Estimated by a model fitted to DFT

beta-Si3N4 (P63/m), Sn on Si's site next to Ta on Si's site by ML-estimated HSE06 (remark: shallow levels aren't counted) → -2/-3 level relative to the VBM 5.45 eV
4H-SiC (P63mc), magnesium in place of one silicon atom paired with tellurium replacing a silicon atom by surrogate HSE06 (remark: shallow levels aren't counted) → E(-1/-2) − E_VBM 3.03 eV
anatase TiO2, C at a site normally held by O and an interstitial Na atom side by side by ML-estimated HSE06 (remark: shallow levels aren't counted) → +7/+5 level, VBM-referenced 2.36 eV
α-Al2O3 (R-3c), Be_Al-Fe_i complex by ML-HSE06 (remark: shallow levels aren't counted) → +1/0 ionization level above the VBM 3.87 eV
ZB InP, nearest-neighbor pair of a Co interstitial and a S_P substitution by surrogate HSE06 (remark: shallow levels aren't counted) → thermodynamic charge transition level (+2/0) from the valence band 1.34 eV
cubic Sc2O3 (Ia-3), K on Sc's site next to P on Sc's site by ML-HSE06 (remark: shallow levels aren't counted) → +3/+2 ionization level above the VBM 0.18 eV
zinc-blende ZnS (F-43m), first-neighbour pair formed by the Cr interstitial and the C-on-Zn substitution by ML-HSE06 (remark: shallow levels aren't counted) → location of ε(+4/+3) above the valence band edge 0.32 eV
fluorite CaF2, nearest-neighbour configuration of Sn at a site normally held by Ca and one Ti atom in place of a host Ca atom by ML-predicted HSE06 (remark: shallow levels aren't counted) → (+4/+3) level measured from the valence band maximum 3.5 eV
polar orthorhombic HfO2 (Pca21), nearest-neighbor pair of an O interstitial and a Sn atom occupying a Hf site by estimated HSE06 (remark: shallow levels aren't counted) → position of the 0/-2 level above the VBM 2.31 eV
hexagonal La2O3 (P-3m1), Al on La's site next to C on La's site by ML-HSE06 (remark: shallow levels aren't counted) → transition level above valence band (+1/-1) 4.03 eV
monoclinic ZrO2 (P21/c), extra, interstitial Ni atom beside P replacing a Zr atom by ML-HSE06 (remark: shallow levels aren't counted) → ε(+4/+3) referenced to the valence band edge 0.69 eV
alpha-quartz SiO2, vacancy of Si next to interstitial Fe by ML-predicted HSE06 (remark: shallow levels aren't counted) → -3/-4 charge-state transition energy above the VBM 7.35 eV
h-BN (P63/mmc), B monovacancy with interstitial Mn as its nearest neighbour by surrogate HSE06 (remark: shallow levels aren't counted) → transition level above valence band (0/-1) 3.07 eV
Hf0.5Zr0.5O2 in hafnia's polar orthorhombic form, with Hf and Zr in alternate (001) planes, Zn on Zr's site next to interstitial N by ML-HSE06 (remark: shallow levels aren't counted) → energy of the +1/0 transition above the valence band top 1.74 eV
rhombohedral LaAlO3, Fe_i-H_i complex by estimated HSE06 (remark: shallow levels aren't counted) → transition level above valence band (+2/+1) 3.51 eV
C (Fd-3m), 1NN complex of the Sc_C substitutional defect with S substituting for C by ML-HSE06 (remark: shallow levels aren't counted) → location of ε(+1/0) above the valence band edge 3.96 eV
tetragonal SnO, C substituting for Sn in the first coordination shell of substitutional Sr on the Sn site by ML-estimated HSE06 (remark: shallow levels aren't counted) → transition level above valence band (+2/0) 0.21 eV
orthorhombic Si2N2O, lithium on the silicon site next to selenium at a nitrogen site by estimated HSE06 (remark: shallow levels aren't counted) → transition level above valence band (+1/0) 0.74 eV
wurtzite GaN, Cd on the Ga site next to substitutional Hf on the Ga sublattice by ML-HSE06 (remark: shallow levels aren't counted) → ε(+1/0) above the valence band maximum 0.07 eV
bixbyite In2O3, Mn on In's site next to interstitial Na by estimated HSE06 (remark: shallow levels aren't counted) → +2/+1 charge-state transition energy above the VBM 1.04 eV
zinc-blende ZnSe (F-43m), Fe replacing a Zn atom paired with substitutional Ta on the Zn sublattice by ML-predicted HSE06 (remark: shallow levels aren't counted) → thermodynamic +1/0 level above the valence band 2.2 eV
In0.5Ga0.5As, with In and Ga in alternate (001) planes (the real alloy is mostly random), F_As substitutional defect next to a vacant Ga site by ML-HSE06 (remark: shallow levels aren't counted) → transition level for 0/-1 relative to the VBM 0.17 eV
diamond-cubic Ge, C on Ge's site next to Ru on Ge's site by ML-predicted HSE06 (remark: shallow levels aren't counted) → +1/0 thermodynamic level (from VBM) 0.45 eV
wurtzite AlN, K interstitial beside Y on the Al site by ML-HSE06 (remark: shallow levels aren't counted) → (+1/-1) level measured from the valence band maximum 5.31 eV